Estimates for ideal, clean interfaces

* R-3m LiPb(11-20) on I4/mcm W5Si3(101): ML-r2SCAN+rVV10 work of interfacial separation 1.75 J/m²
* VH2(110) on a Pb2ZrTiO6(100) [perovskite (110)] substrate: ML-r2SCAN+rVV10 (remark: this method failed a lab check: work of separation) work of interfacial separation 1.73 J/m²
* ScNi2(100) on a ScPt(110) substrate: ML-r2SCAN+rVV10 work of interfacial separation 3.06 J/m²
* TbZn(100) on a NaCl(100) substrate: ML-r2SCAN+rVV10 (remark: this method failed a lab check: work of separation) work of interfacial separation 0.49 J/m²
* La(111) on Al-ended Ta2AlC(0001) (211 MAX structure): ML-r2SCAN+rVV10 (remark: this method has passed no lab check, and failed one on pairs that react) work of separation (WoS) 2.54 J/m²
* PtCoO2(01-12) on an AgInS2(110) substrate: ML-r2SCAN+rVV10 (remark: this method failed a lab check: work of separation) work of interfacial separation 0.94 J/m²
* NbRh3(111) on a TiSe2(0001) substrate: ML-r2SCAN+rVV10 work of interfacial separation 1.84 J/m²
* Cr3C2(100) on a Co2FeSi(100) substrate: ML-r2SCAN+rVV10 work of interfacial separation 5.16 J/m²
* TiSi2(111) (Fddd) on a Sr2Nb2O7(010) substrate: ML-r2SCAN+rVV10 (remark: this method failed a lab check: work of separation) work of interfacial separation 0.84 J/m²
* F-43m AgI(110) on C2/m Sc2Si2O7(010): ML-r2SCAN+rVV10 work of interfacial separation 0.62 J/m²
* Fm-3m KCl(100) on Pnnm RuAs2(101): ML-r2SCAN+rVV10 work of interfacial separation 0.36 J/m²
* B13C2(01-12) on an AlN(11-20) substrate: ML-r2SCAN+rVV10 (remark: this method failed a lab check: work of separation) work of interfacial separation 3.26 J/m²
* Mo2N(001) on an AgAlSe2(101) substrate: ML-r2SCAN+rVV10 (remark: this method failed a lab check: work of separation) work of interfacial separation 1.6 J/m²
* Na(110) on top of VSi2(0001): ML-r2SCAN+rVV10 (remark: this method has passed no lab check, and failed one on pairs that react) work of separation (WoS) 1.07 J/m²
* PrPt2(100) on a Cu2ZnSnSe4(001) substrate: ML-r2SCAN+rVV10 (remark: this method failed a lab check: work of separation) work of interfacial separation 2.55 J/m²
* Pm-3m CoAl(111) on P63/mmc TaS2(0001): ML-r2SCAN+rVV10 work of interfacial separation 2.39 J/m²